| formula | symmetry | case | method | remark | result |
|---|---|---|---|---|---|
| amorphous SiO2–Al2O3–GeO2 (89.5 mol% SiO2, 5.3 mol% Al2O3, 5.3 mol% GeO2) | - | - | ML-r2SCAN+rVV10 | a learned potential made the glass | formation energy -2.91 eV/atom |
| (110)-oriented Ca6Zn5Si surface | Cmmm | - | ML-RPBE | - | RPBE adsorption energy of O -1.86 eV |
| Y2ZnS4 | Pnma | - | ML-r2SCAN | - | ε∞ (r2SCAN) 5.45 |
| (NH4)3Fe(AsO3F)2F2 | P21/m | - | ML-r2SCAN+U+rVV10 | - | formation energy from the elements -1.25 eV/atom |
| amorphous TiO2–Al2O3–La2O3 (68.4 mol% TiO2, 22.4 mol% Al2O3, 9.2 mol% La2O3) | - | - | ML-r2SCAN | a learned potential made the glass | static dielectric constant ε0 20.5 |
| monolayer α-In2Se3 (tetrahedral In down) on Ru(11-20) | - | - | ML-r2SCAN+rVV10 | - | unrelaxed work of adhesion 4.91 J/m² |
| W3TeSe5 | Cmc21 | - | ML-r2SCAN+rVV10 | - | hole effective mass 0.93 m₀ |
| tetragonal Ca4Sb2O(001)/monoclinic MgGeO3(110), lattice match 2 | - | - | ML-r2SCAN+rVV10 | this method failed a lab check | separation work 0.69 J/m² |
| Ge5RuO12 | Cmmm | - | ML-r2SCAN | - | incompressibility 259 GPa |
| Rh3Se8 on GaP(001) | - | - | ML-r2SCAN | - | interfacial energy σ 0.62 J/m² |
| (001)-oriented Ba3GeBr2 surface | C2/m | - | ML-r2SCAN | - | ionization potential 2.40 eV |
| Na3CrH7 | Cm | - | ML-r2SCAN | - | ε_inf 3.05 |
| (001)-oriented β-indium sulfide surface | - | from the bulk band edges | ML-HSE06 | - | ionization potential 6.60 eV |
| Fm-3m Pt(110) on Ia-3 Mg3P2(110) | - | - | ML-r2SCAN+rVV10 | this method failed a lab check | separation work 3.43 J/m² |
| Ba0.5Pb0.5SnO3–KTaO3 heterointerface, coherently strained to (001)-oriented SrGeO3 | - | - | an ML model of a dielectric-dependent hybrid + SOC | this method failed a lab check | barrier height for holes going from Ba0.5Pb0.5SnO3 to KTaO3 0.69 eV |
| β-Al0.25In0.25Ga1.5O3–β-(Al0.25Ga0.75)2O3 heterointerface, coherently strained to (010)-oriented β-Sc0.5Ga1.5O3 | - | - | an ML model of a dielectric-dependent hybrid + SOC | this method failed a lab check | barrier height for electrons going from β-Al0.25In0.25Ga1.5O3 to β-Al0.5Ga1.5O3 0.51 eV |